These calculated values have been blurred a little, so none is exact.

With exchange and correlation described by approximate r2SCAN+rVV10 with HSE06 band edges, the valence band offset ΔEv (positive if lower in YOF) for P63/mmc LaSeF(0001) on R-3m YOF(0001) is 2.03 eV.
If you need the lowest energy found at a separation of 3.49 Å relative to the nearest-neighbor pair (charge state +2) for F on O's site next to Nb on Ti's site in rutile TiO2 (P42/mnm) (remark: sensitive to the host's soft mode), approximate r²SCAN gives about -0.12 eV.
The entry for Sn migration by the interstitial mechanism in InGaZnO4 (P2/m, ordered crystalline, charge +2) (remark: r2SCAN's barrier changed by -0.48 eV from the smaller supercell to the larger, so it may not be converged in the cell's size; In r2SCAN a form with the displaced host atom further from the guest, or the host further rearranged, lies up to 0.3 eV below the lowest compact form) records the approximate HSE Em along [0 1 0] as 1.5 eV.
The metastable (+3/+2) CTL below the CBM obtained with approximate HSE for the C_{O}–Ta_{Zr} pair in monoclinic ZrO2 (P21/c, #14) is about 2.6 eV.
Approximate r2SCAN (VASP, relaxed, spin orbit: False) change in electron Schottky barrier height for a-Ti0.50(Si,Ge)0.50/Si0.5Ge0.5 contact sample #21 with Si-site Sb (plane 1, site #1, neighbors 1 × Ti, 3 × Ge, 1 × Si): about -0.24 eV.
The approximate HSE functional places the solute segregation energy ΔE_seg referenced to a bulk-like site in Si for an interstitial sodium impurity at the film-substrate interface of Si0.75Ge0.25 on Si(001) (1.69×10¹⁴ per cm²) (remark: the alloy is an ordered stand-in) at -0.1 eV.
The approximate HSE number for the binding energy Eb for neutral pair from neutral constituents (> 0 is attractive) of Ga on Ge's site next to interstitial H in rutile GeO2 (P42/mnm) is about 4.54 eV.
Question: For vacancy-assisted diffusion of substitutional nickel on gold sites in Au (remark: 2 of the search's elastic bands or relaxations gave no result, which could hide a lower path), what is the Eb (solute–vacancy, positive = attractive) in approximate r²SCAN? Answer: 0.1 eV.
At the approximate r²SCAN level, the Em (3D, upper bound) for Cu_{i} migration in rhombohedral TaLiO3 (charge state +1) is about 1.08 eV.
Applied to Sn migration by the interstitial mechanism in AlAs (F-43m, zinc-blende, charge +2), approximate r²SCAN gives the 3D migration barrier as about 0.97 eV.
